Output of a DFT surrogate

When CaZn2AsP (P3m1) is calculated with ML-DFT-r2SCAN, the maximum thickness-shear electromechanical coupling coefficient k² is 2.2 %.
When Sc3Al2InPb6S15 (F222) is calculated with ML-DFT-r2SCAN, the maximum thickness-shear electromechanical coupling coefficient k² is 4.3 %.
We ran ML-DFT-r2SCAN on Zn3BaO4 (Cm) and found that its maximum thickness-shear electromechanical coupling coefficient k² is 17.3 %.
We ran ML-r2SCAN+rVV10 and r2SCAN on PbNa2BaS4 (I222) and found that its maximum thickness-shear electromechanical coupling coefficient k² is 10.5 %.
We ran ML-r2SCAN+U and HSE06 on MnCu2SbO6 (P1) and found that its maximum thickness-shear electromechanical coupling coefficient k² is 3.7 %.
We ran ML-r2SCAN and HSE06 on RuMgTeO6 (P312) and found that its maximum thickness-shear electromechanical coupling coefficient k² is 0.5 %.
When GaInSeS2 (R3m) is calculated with ML-r2SCAN+rVV10 and r2SCAN, the maximum thickness-shear electromechanical coupling coefficient k² is 1.4 %.
We ran ML-r2SCAN+rVV10 and r2SCAN on Ba2HfCr2CuS8 (Pc) and found that its maximum thickness-shear electromechanical coupling coefficient k² is 0.8 %.
When Ac2In(SH)S4 (Cmc21) is calculated with ML-DFT-r2SCAN, the maximum thickness-shear electromechanical coupling coefficient k² is 1.4 %.
We ran ML-DFT-r2SCAN on Ga2BaP2O7 (R32) and found that its maximum thickness-shear electromechanical coupling coefficient k² is 1.9 %.
When Ba6Sr6IrO20 (Cm) is calculated with ML-r2SCAN+U and HSE06, the maximum thickness-shear electromechanical coupling coefficient k² is 0.6 %.
We ran ML-r2SCAN+rVV10 and r2SCAN on GeB2Te4 (R3m) and found that its maximum thickness-shear electromechanical coupling coefficient k² is 7.2 %.
When KZr2Ni2BiSb2 (P3m1) is calculated with ML-r2SCAN+rVV10 and r2SCAN, the maximum thickness-shear electromechanical coupling coefficient k² is 0.5 %.
When Cd2HgS2Se (Cmc21) is calculated with ML-r2SCAN+rVV10 and r2SCAN, the maximum thickness-shear electromechanical coupling coefficient k² is 6.1 %.
We ran ML-r2SCAN and PBEsol+U on Cr4GaCoO8 (F-43m) and found that its maximum thickness-shear electromechanical coupling coefficient k² is 0.2 %.
We ran ML-r2SCAN+rVV10 and r2SCAN on AlAgTe2 (I-42d) and found that its maximum thickness-shear electromechanical coupling coefficient k² is 0.6 %.
We ran ML-DFT-r2SCAN on BiInNi2Ti2 (I-42d) and found that its maximum thickness-shear electromechanical coupling coefficient k² is 3.2 %.
When argyrodite Cu8SiSe6 (Pmn21) is calculated with ML-r2SCAN and HSE06, the maximum thickness-shear electromechanical coupling coefficient k² is 1.9 %.
When WMgYLiN4 (Pc) is calculated with ML-DFT-r2SCAN, the maximum thickness-shear electromechanical coupling coefficient k² is 16.5 %.
We ran ML-r2SCAN+rVV10 and r2SCAN on Ag2HfRaSO3 (I222) and found that its maximum thickness-shear electromechanical coupling coefficient k² is 1.1 %.
When YSiBWO8 (P21) is calculated with ML-DFT-r2SCAN, the maximum thickness-shear electromechanical coupling coefficient k² is 7.0 %.
When Al2Mg2Ba2Ge2S11 (Ama2) is calculated with ML-r2SCAN+rVV10 and r2SCAN, the maximum thickness-shear electromechanical coupling coefficient k² is 3.2 %.
When GaFePt2O6 (P1) is calculated with ML-r2SCAN+U and HSE06, the maximum thickness-shear electromechanical coupling coefficient k² is 8.7 %.
When FeYbH5 (Pna21) is calculated with ML-DFT-r2SCAN, the maximum thickness-shear electromechanical coupling coefficient k² is 1.8 %.
We ran ML-r2SCAN+rVV10 and r2SCAN on ordered CdTe0.25S0.75 (R3m) and found that its maximum thickness-shear electromechanical coupling coefficient k² is 3.0 %.
We ran ML-DFT-r2SCAN on LiVO5Si (P212121) and found that its maximum thickness-shear electromechanical coupling coefficient k² is 2.3 %.
When ordered Ge0.2Si0.8C (P63mc) is calculated with ML-DFT-r2SCAN, the maximum thickness-shear electromechanical coupling coefficient k² is 0.0 %.
When KNb3O8 (Cm) is calculated with ML-DFT-r2SCAN, the maximum thickness-shear electromechanical coupling coefficient k² is 14.5 %.
When Ba2Ga16Ge7O40 (P1) is calculated with ML-DFT-r2SCAN, the maximum thickness-shear electromechanical coupling coefficient k² is 2.2 %.
When CaLaMnSnO6 (P1) is calculated with ML-r2SCAN+U and HSE06, the maximum thickness-shear electromechanical coupling coefficient k² is 0.6 %.
We ran ML-DFT-r2SCAN on ordered ZrPtAl0.5In0.5 (R3m) and found that its maximum thickness-shear electromechanical coupling coefficient k² is 0.5 %.